A machine-learned model estimated all of the following values to approximate the stated functional; they are not calculations or measurements. Some random noise has been added.

Q: What is the ML-predicted r2SCAN segregation energy for the N-on-Si substitution at the junction of La2Ni3 (relaxed from COD 1540869) and Si(001) (remark: an idealized interface)? A: about -2.4 eV.
Using ML-predicted r2SCAN, we find that the segregation energy per dopant atom for Se on the Si sublattice at the interface that Si(110) forms with ScRh3 (relaxed from COD 2310176) (remark: an idealized interface) is -2.63 eV.
For a system consisting of Se on the Si sublattice at the Ag/Si(110) interface (remark: an idealized interface), the ML-predicted r2SCAN best-site segregation energy (interface minus semiconductor interior) is -2.0 eV.
For substitutional As on the Si site at the interface of CaGe on Si(110) (remark: an idealized interface), the segregation energy (energy change on moving the dopant from inside the semiconductor to its most stable interface site) at the ML-predicted r2SCAN level of theory is -1.3 eV.
With exchange and correlation described by ML-predicted r2SCAN, the minimum segregation energy (interface minus semiconductor interior, at the most favourable site) for the ZrAs/Si(111) interface with the In-on-Si substitution (remark: an idealized interface) is -1.2 eV.
Our ML-predicted r2SCAN estimate of the segregation energy (energy change on moving the dopant from inside the semiconductor to its most stable interface site) for the Mg/Si(111) heterointerface hosting a substitutional P atom (remark: an idealized interface) is about -1.0 eV.
Q: What is the ML-predicted r2SCAN segregation energy (best interface site versus semiconductor bulk, negative values favour pile-up) for Te at a site normally held by Si in the interfacial region of Ir2Si (Co2Si type)/Si(110) (remark: an idealized interface)? A: -2.47 eV.
Next is the W/Si(110) heterointerface hosting Al at a site normally held by Si (remark: an idealized interface), where ML-predicted r2SCAN puts the segregation energy (dopant energy at the best interface site minus that inside the semiconductor) at -0.9 eV.
The predicted segregation energy (energy change on moving the dopant from inside the semiconductor to its most stable interface site) for the PtSi/Ge(111) heterointerface hosting As at a site normally held by Ge (remark: an idealized interface), using ML-predicted r2SCAN, is about -0.9 eV.
For P substituting for Si at the junction of Ni2Ga3 (relaxed from COD 7221118) and Si(001) (remark: an idealized interface), ML-predicted r2SCAN gives the bulk-to-interface transfer energy (dopant energy at the best interface site minus that in the semiconductor) as -0.8 eV.
According to ML-predicted r2SCAN, the best-site segregation energy for an extra Mn atom between lattice sites at the interface that SiGe(001) forms with Eu (remark: an idealized interface) equals -1.8 eV.
We consider B at a site normally held by Ge at the interface that Ge(111) forms with VSi2 (remark: an idealized interface), for which the ML-predicted r2SCAN interfacial dopant segregation energy is -0.2 eV.
For the segregation energy (final minus initial energy as the dopant leaves the semiconductor interior for the best interface site) for the B_i defect at the interface that Si(110) forms with CoSi2 (remark: an idealized interface), the ML-predicted r2SCAN value is about -2.2 eV.
Here the interface segregation energy (lowest-energy interface site minus semiconductor bulk site) for Zn at a site normally held by Si at the interface between HfNi2Si2 and Si(001) (remark: an idealized interface) is given by ML-predicted r2SCAN as -2.2 eV.
[ML-predicted r2SCAN] The segregation energy per dopant atom for the ZrSi (FeB type)/Ge(001) heterointerface hosting Li at an interstitial site (remark: an idealized interface) is about -0.88 eV.
Within the ML-predicted r2SCAN approximation, the segregation energy (final minus initial energy as the dopant leaves the semiconductor interior for the best interface site) for an interstitial H atom at an interface site in the WGe2/Si(110) stack (remark: an idealized interface) takes the value about -1.3 eV.
Question: For the Bi/Si(111) heterointerface hosting an interstitial Nb atom (remark: an idealized interface), what is the interfacial segregation energy (energy at the preferred interface site, taking the semiconductor interior as zero) in ML-predicted r2SCAN? Answer: -0.7 eV.
